A fitted model's guesses for possibly hypothetical materials (not first-principles results)

We ran ML-r2SCAN meta-GGA on SrMgPd2Cu in I-4m2 and found that its figure of merit ρ0λ is 15.2 ×10⁻¹⁶ Ω m².
We ran ML-r2SCAN meta-GGA on PdCuAl4 in Cmcm and found that its figure of merit ρ0λ is 13.6 ×10⁻¹⁶ Ω m².
We ran ML-r2SCAN meta-GGA on In8SiBi2 in C2/m and found that its figure of merit ρ0λ is 16.1 ×10⁻¹⁶ Ω m².
We ran ML-r2SCAN meta-GGA on YbGa3B2Ir3Pt6 in Pmc21 and found that its figure of merit ρ0λ is 25.0 ×10⁻¹⁶ Ω m².
We ran ML-r2SCAN+rVV10 on La2SbSe3 in P-3m1 and found that its figure of merit ρ0λ is 85 ×10⁻¹⁶ Ω m².
We ran ML-r2SCAN meta-GGA on SrCa2PdPt6B2 in R-3m and found that its figure of merit ρ0λ is 32.1 ×10⁻¹⁶ Ω m².
When CsIn3Bi2Se2 in I41/amd is calculated with ML-r2SCAN+rVV10, the figure of merit ρ0λ is 477 ×10⁻¹⁶ Ω m².
When Hf3Ti5Ir6 in Pm-3m is calculated with ML-r2SCAN meta-GGA, the figure of merit ρ0λ is 12.3 ×10⁻¹⁶ Ω m².
When CaNiCuAl in R3m is calculated with ML-r2SCAN meta-GGA, the figure of merit ρ0λ is 10.1 ×10⁻¹⁶ Ω m².
We ran ML-r2SCAN meta-GGA on BaNiRhSn2 in I-4m2 and found that its figure of merit ρ0λ is 14.5 ×10⁻¹⁶ Ω m².
We ran ML-r2SCAN+rVV10 on Sc8SiTe4S3 in R-3m and found that its figure of merit ρ0λ is 23.5 ×10⁻¹⁶ Ω m².
When Br2RuTi in P4mm is calculated with ML-r2SCAN meta-GGA, the figure of merit ρ0λ is 68 ×10⁻¹⁶ Ω m².